These calculated values have been blurred a little, so none is exact

{"formula": "HfZrO4", "sg": "Pc", "case": "complex of a single La atom replacing Hf and Mg on the Hf sublattice at nearest-neighbour separation, an ordered alloy", "xc": "approximate HSE06", "remark": "the host may rearrange around La_Hf–Mg_Hf(+2); the host may rearrange around La_Hf–Mg_Hf(+1)", "ε(+2/+1) referenced to the valence band edge [eV]": 0.56}
{"formula": "monoclinic HfO2", "case": "one F atom in place of a host O atom immediately neighbouring C on the O sublattice", "xc": "approximate HSE06", "remark": "C_O–F_O(+5) may not be converged", "transition level above valence band (+5/+4) [eV]": 1.83}
{"formula": "silicon", "case": "H atom at an interstitial site beside an extra, interstitial C atom", "xc": "approximate HSE06", "position of the +1/0 level above the VBM [eV]": 0.15}